amorphous Zr92Hf8 oxynitride with 43% N | ML-r2SCAN+rVV10 (remark: a learned potential made the glass) | volumetric mass density 5.95 g/cc
Tl in W at 450 K | ML-r2SCAN | grain-boundary segregation free energy ΔG_seg -1.90 eV